Surrogate-model predictions

[ML-HSE06] bixbyite In2O3, Mn_In-H_i complex: defect-pair binding energy for Mn_In(+2) + H_i(+1) → Mn_In–H_i(+3) = -0.61 eV
[surrogate HSE06] wurtzite AlN (P63mc), first-neighbour pair formed by the O_i defect and Y occupying one Al site: binding energy for all-neutral constituents = 0.57 eV
[estimated HSE06] HfZrO4 (Pc), Na substituting for Hf next to a Li_i interstitial, an ordered alloy: association energy for Na_Hf(-1) + Li_i(+1) → Na_Hf–Li_i(0) = 0.73 eV
[ML-predicted HSE06] rutile (TiO2), extra Ni atom between lattice sites directly beside one F atom in place of a host O atom (remark: shallow levels aren't counted): transition level for +3/+2 relative to the VBM = 1.74 eV